Machine-learning estimates for known or invented materials (not first-principles results):

Task: estimate the ML-r2SCAN result for Y2Ag2TeS3 in Cm.
Answer: maximum d$_{33}$ over all directions 3 pC/N

Task: estimate the ML-r2SCAN+rVV10 and HSE06 result for NaMgPS4 in I-4.
Answer: maximum d$_{33}$ over all directions 18 pC/N

Q: What does ML-r2SCAN give for Zn3Te2S in Cc?
A: The maximum d$_{33}$ over all directions is 1 pC/N.

Q: What does ML-r2SCAN give for SrGaO(BO$_{3}$) in Ccc2?
A: The maximum d$_{33}$ over all directions is 4 pC/N.

Task: estimate the ML-r2SCAN result for AgAlGeS4 in I-4.
Answer: maximum d$_{33}$ over all directions 4 pC/N

Task: estimate the ML-r2SCAN result for LiScAs$_{2}$O$_{7}$ in P2$_{1}$.
Answer: maximum d$_{33}$ over all directions 4 pC/N

Q: What does ML-PBEsol+U give for CoCu2AsO7 in Imm2?
A: The maximum d$_{33}$ over all directions is 4 pC/N.

Q: What does ML-r2SCAN give for Mg2BeSeS2 in Cmc21?
A: The maximum d$_{33}$ over all directions is 5 pC/N.

Task: estimate the ML-r2SCAN result for GeO in P212121.
Answer: maximum d$_{33}$ over all directions 8 pC/N

Task: estimate the ML-r2SCAN result for NaCdP$_{3}$F$_{12}$ in Cm.
Answer: maximum d$_{33}$ over all directions 22 pC/N

Task: estimate the ML-r2SCAN result for Cd$_{3}$HgS$_{4}$ in P2$_{1}$.
Answer: maximum d$_{33}$ over all directions 11 pC/N

Task: estimate the ML-r2SCAN+U and HSE06 result for Co$_{4}$Mn$_{3}$O$_{3}$(BO$_{3}$)$_{3}$(CO$_{3}$) in P6$_{3}$.
Answer: maximum d$_{33}$ over all directions 1 pC/N

Q: What does ML-r2SCAN+rVV10 and HSE06 give for CsLaSiPo$_{4}$ in P2$_{1}$2$_{1}$2$_{1}$?
A: The maximum d$_{33}$ over all directions is 2 pC/N.

Task: estimate the ML-r2SCAN result for Zn$_{4}$B$_{6}$O$_{12}$Se in I$\bar{4}$3m.
Answer: maximum d$_{33}$ over all directions 0 pC/N

Task: estimate the ML-r2SCAN result for Mg3As2O6 in Pmc21.
Answer: maximum d$_{33}$ over all directions 8 pC/N

Task: estimate the ML-r2SCAN result for Y$_{2}$Cd$_{4}$GeI$_{3}$O$_{6}$ in P1.
Answer: maximum d$_{33}$ over all directions 12 pC/N

Task: estimate the ML-r2SCAN+U and HSE06 result for Mg$_{2}$MnOsO$_{6}$ in P1.
Answer: maximum d$_{33}$ over all directions 6 pC/N

Task: estimate the ML-r2SCAN+rVV10 and r2SCAN result for Ag$_{6}$Ge$_{4}$Si$_{4}$BP$_{13}$ in I$\bar{4}$.
Answer: maximum d$_{33}$ over all directions 1 pC/N

Q: What does ML-r2SCAN give for Nd$_{2}$CuAuO$_{4}$ in P$\bar{6}$m2?
A: The maximum d$_{33}$ over all directions is 1 pC/N.

Task: estimate the ML-r2SCAN result for Y$_{3}$CuGeS$_{7}$ in P6$_{3}$.
Answer: maximum d$_{33}$ over all directions 57 pC/N

Q: What does ML-r2SCAN give for BeSiAs$_{2}$ in Pmc2$_{1}$?
A: The maximum d$_{33}$ over all directions is 1 pC/N.

Q: What does ML-r2SCAN and PBEsol+U give for Cu$_{2}$FeGeO$_{4}$ in I$\bar{4}$2m?
A: The maximum d$_{33}$ over all directions is 5 pC/N.

Q: What does ML-r2SCAN give for Ca2Ag2SeSF2 in P4mm?
A: The maximum d$_{33}$ over all directions is 1 pC/N.

Task: estimate the ML-r2SCAN+U and HSE06 result for GdBiCrF6 in C2.
Answer: maximum d$_{33}$ over all directions 27 pC/N